# Predictions of a model fitted to DFT (not simulated directly)

Task: estimate the ML-r2SCAN meta-GGA result for amorphous aluminum silicon zirconium oxide (Si/(Al+Si+Zr) = 0.19, Zr/(Al+Si+Zr) = 0.11) (remark: a learned potential made the glass).
Answer: static relative permittivity ε$_r$ 9

Task: estimate the ML-r2SCAN meta-GGA result for amorphous zinc tin hafnium oxide (Sn/(Zn+Sn+Hf) = 0.34, Hf/(Zn+Sn+Hf) = 0.22) (remark: a learned potential made the glass).
Answer: static relative permittivity ε$_r$ 16

Task: estimate the ML-r2SCAN meta-GGA result for amorphous W63As21Zr16 oxide (remark: a learned potential made the glass).
Answer: static relative permittivity ε$_r$ 11

Task: estimate the ML-r2SCAN meta-GGA result for amorphous As65Ge9Te26 (remark: a learned potential made the glass).
Answer: static relative permittivity ε$_r$ 19

Q: What does ML-r2SCAN meta-GGA give for a-SiBON (21.3 at.% Si, 18.9 at.% B, 37.7 at.% O and 22.1 at.% N) (remark: a learned potential made the glass)?
A: The static relative permittivity ε$_r$ is 4.6.

Q: What does ML-r2SCAN meta-GGA give for a-Si$_{0.412}$B$_{0.15}$N$_{0.437}$:H (20 at.% H, ρ = 2.835 g/cm³) (remark: a learned potential made the glass)?
A: The static relative permittivity ε$_r$ is 10.

Q: What does ML-r2SCAN meta-GGA give for amorphous Ta65In20Ge10Si5 oxide (remark: a learned potential made the glass)?
A: The static relative permittivity ε$_r$ is 16.

Task: estimate the ML-r2SCAN meta-GGA result for a-SiBGeON (26.4 at.% Si, 8.5 at.% B, 2.2 at.% Ge, 48.4 at.% O and 14.5 at.% N) (remark: a learned potential made the glass).
Answer: static relative permittivity ε$_r$ 4.6

Task: estimate the ML-r2SCAN meta-GGA result for amorphous barium tin titanium germanium oxide (Sn/(Ba+Sn+Ti+Ge) = 0.26, Ti/(Ba+Sn+Ti+Ge) = 0.25, Ge/(Ba+Sn+Ti+Ge) = 0.1) (remark: a learned potential made the glass).
Answer: static relative permittivity ε$_r$ 14

Task: estimate the ML-r2SCAN meta-GGA result for amorphous silicon hafnium aluminum oxide (Hf/(Si+Hf+Al) = 0.27, Al/(Si+Hf+Al) = 0.18) (remark: a learned potential made the glass).
Answer: static relative permittivity ε$_r$ 7.0

Q: What does ML-r2SCAN meta-GGA give for amorphous magnesium lithium oxide (Li/(Mg+Li) = 0.43) (remark: a learned potential made the glass)?
A: The static relative permittivity ε$_r$ is 9.

Q: What does ML-r2SCAN meta-GGA give for a-HfAlSiLaON (21.8 at.% Hf, 15 at.% Al, 1.6 at.% Si, 1.2 at.% La, 39.3 at.% O and 21.2 at.% N) (remark: a learned potential made the glass)?
A: The static relative permittivity ε$_r$ is 17.

Task: estimate the ML-r2SCAN meta-GGA result for amorphous In41Ga25Si24Ge10 oxide (remark: a learned potential made the glass).
Answer: static relative permittivity ε$_r$ 11

Q: What does ML-r2SCAN meta-GGA give for a-Se-Te-Sn (10 at.% Te and 8 at.% Sn, balance Se) (remark: a learned potential made the glass)?
A: The static relative permittivity ε$_r$ is 12.

Q: What does ML-r2SCAN meta-GGA give for amorphous Si11Ge7Ga82 (remark: a learned potential made the glass)?
A: The static relative permittivity ε$_r$ is 20.

Q: What does ML-r2SCAN meta-GGA give for a-BaZrAlON (15.1 at.% Ba, 14.2 at.% Zr, 13.8 at.% Al, 42.1 at.% O and 14.8 at.% N) (remark: a learned potential made the glass)?
A: The static relative permittivity ε$_r$ is 15.

Q: What does ML-r2SCAN meta-GGA give for amorphous tin gallium indium aluminum oxide (Ga/(Sn+Ga+In+Al) = 0.11, In/(Sn+Ga+In+Al) = 0.07, Al/(Sn+Ga+In+Al) = 0.07) (remark: a learned potential made the glass)?
A: The static relative permittivity ε$_r$ is 14.

Q: What does ML-r2SCAN meta-GGA give for a-Te-Sb-Ge-Ga (25 at.% Sb, 15 at.% Ge and 10 at.% Ga, balance Te) (remark: a learned potential made the glass)?
A: The static relative permittivity ε$_r$ is 34.

Q: What does ML-r2SCAN meta-GGA give for a-SiAlON (29 at.% Si, 11.8 at.% Al, 26 at.% O and 33.1 at.% N) (remark: a learned potential made the glass)?
A: The static relative permittivity ε$_r$ is 8.

Q: What does ML-r2SCAN meta-GGA give for a-AlZrYLaON (25.6 at.% Al, 11.3 at.% Zr, 4.3 at.% Y, 2.2 at.% La, 28.3 at.% O and 28.3 at.% N) (remark: a learned potential made the glass)?
A: The static relative permittivity ε$_r$ is 17.

Task: estimate the ML-r2SCAN meta-GGA result for amorphous zirconium titanium indium oxide (Ti/(Zr+Ti+In) = 0.38, In/(Zr+Ti+In) = 0.09) (remark: a learned potential made the glass).
Answer: static relative permittivity ε$_r$ 25

Task: estimate the ML-r2SCAN meta-GGA result for amorphous germanium silicon lanthanum oxide (Ge$_{0.8}$Si$_{0.18}$La$_{0.02}$O$_{1.99}$) (remark: a learned potential made the glass).
Answer: static relative permittivity ε$_r$ 5.6

Q: What does ML-r2SCAN meta-GGA give for amorphous hafnium titanium aluminum oxide (Hf$_{0.9}$Ti$_{0.06}$Al$_{0.04}$O$_{1.98}$) (remark: a learned potential made the glass)?
A: The static relative permittivity ε$_r$ is 19.

Task: estimate the ML-r2SCAN meta-GGA result for amorphous titanium zinc oxide (Ti$_{0.77}$Zn$_{0.23}$O$_{1.77}$) (remark: a learned potential made the glass).
Answer: static relative permittivity ε$_r$ 28

Task: estimate the ML-r2SCAN meta-GGA result for amorphous tin zinc gallium oxide (Zn/(Sn+Zn+Ga) = 0.16, Ga/(Sn+Zn+Ga) = 0.14) (remark: a learned potential made the glass).
Answer: static relative permittivity ε$_r$ 14

Task: estimate the ML-r2SCAN meta-GGA result for a-SiSrON (32 at.% Si, 4 at.% Sr, 56.4 at.% O and 7.7 at.% N) (remark: a learned potential made the glass).
Answer: static relative permittivity ε$_r$ 5.5

Q: What does ML-r2SCAN meta-GGA give for amorphous silicon aluminum germanium oxide (Al/(Si+Al+Ge) = 0.31, Ge/(Si+Al+Ge) = 0.13) (remark: a learned potential made the glass)?
A: The static relative permittivity ε$_r$ is 5.0.

Task: estimate the ML-r2SCAN meta-GGA result for a-Ta-Se-Ge (35 at.% Se and 28 at.% Ge, balance Ta) (remark: a learned potential made the glass).
Answer: static relative permittivity ε$_r$ 18

Task: estimate the ML-r2SCAN meta-GGA result for amorphous Al43Ca29Ge28 oxide (remark: a learned potential made the glass).
Answer: static relative permittivity ε$_r$ 9

Q: What does ML-r2SCAN meta-GGA give for amorphous tungsten zirconium aluminum oxide (Zr/(W+Zr+Al) = 0.14, Al/(W+Zr+Al) = 0.12) (remark: a learned potential made the glass)?
A: The static relative permittivity ε$_r$ is 10.

Q: What does ML-r2SCAN meta-GGA give for amorphous Sn35Zn31Ga18Al16 oxide (remark: a learned potential made the glass)?
A: The static relative permittivity ε$_r$ is 13.

Task: estimate the ML-r2SCAN meta-GGA result for amorphous In53Sn30Ga12Al5 oxide (remark: a learned potential made the glass).
Answer: static relative permittivity ε$_r$ 15